Estimated by a model fitted to DFT

Within ML-predicted DFT-HSE06, the Ag-N pair (Ag_Hf–N_O) in monoclinic HfO2 is found to have a binding energy Eb (Ag_Hf (q = 0) + N_O (q = +4) → (Ag_Hf–N_O) (q = +4), positive = bound) of 2.88 eV.
Sc migration by the vacancy mechanism in SiC (F-43m) (3C, on Si's site, paired with a vacancy of Si, charge +1) was studied in surrogate DFT-r2SCAN, where its migration barrier equals 6.04 eV.
The Re-vacancy pair (Re_Al–V_O) in corundum (Al2O3) was studied in ML-predicted DFT-HSE06 (remark: shallow levels aren't counted), where its (-2/-3) charge transition level above the VBM equals 7.96 eV.